Note: every value here is a machine-learned estimate of the named method's result; none was calculated or measured. Some random noise has been added.

Turning to a layer of Ag (001) on a substrate of tungsten carbide-structured TaN (101̄0) with sulfur impurities at 3.2e14 cm⁻² sandwiched between them (remark: this method has passed no lab check, and failed one on pairs that react), the ML-estimated r²SCAN+rVV10 work of separation (relaxed separated slabs minus the joined interface, per unit area, with the impurity on its preferred side) amounts to 1.0 J m-2.
Q: What is the ML-estimated DFT (r2SCAN) relaxed separation work for a layer of Pt (111) on a substrate of Ni₂B (101) with 5.2 carbon atoms per square nanometre sandwiched between them (remark: not checked against measurements)? A: about 2.7 J m-2.
The ML-estimated hybrid DFT (HSE06) value of the binding energy (positive if they attract) (between neutral defects) for an oxygen-on-arsenic substitution next to a zirconium-on-indium substitution in CuAu-type InGaAs2 (long-range-ordered alloy) is about 0.94 eV.
This section concerns zinc on the Si sublattice at the Ca₅Ge₃ (relaxed from COD 1525750)/SiGe (110) interface (remark: an idealized interface), whose dopant segregation energy (positive if the dopant prefers the semiconductor interior to every interface site) in ML-estimated DFT (r2SCAN) is -1.4 eV.
The predicted work of separation for an overlayer of W (110) on quartz-structured SiO₂ (0001) with 12.2 atoms of aluminum per square nanometre at the buried interface (remark: not checked against measurements), using ML-estimated DFT (r2SCAN), is 0.2 J m-2.
[ML-estimated DFT (r2SCAN)] The film-substrate work of separation (including relaxation, with the impurity remaining on the surface where it is more stable) for Hf (0001) on polar orthorhombic hafnia-structured ZrO₂ (210) with 1.25 ML of nitrogen where the two meet (remark: not checked against measurements) is 1.86 J m-2.
Property: overall cluster binding energy (all species neutral, positive when more stable than the fully separated parts); system: a vacancy whose nearest neighbours include one P and two Mg in silicon; ML-estimated hybrid DFT (HSE06) value: about 5.7 eV.
For the binding energy (positive if they attract) (between neutral defects) for the Ti_Ge–N_Ge center in α-germanium, the ML-estimated hybrid DFT (HSE06) value is 2.04 eV.
The ML-estimated hybrid DFT (HSE06) functional places the stepwise interstitial binding energy for one chromium atom in an interstitial position held at the dopant-decorated vacancy As2V in diamond-cubic Ge (Fd-3m) (remark: all defects neutral) at 2.88 eV.
Entry for a single Te2V defect in diamond-cubic Ge (Fd-3m, No. 227) after capturing interstitial platinum: ML-estimated hybrid DFT (HSE06) interstitial binding energy (relative to the existing neutral cluster and a distant neutral interstitial, positive if bound) = 2.21 eV.
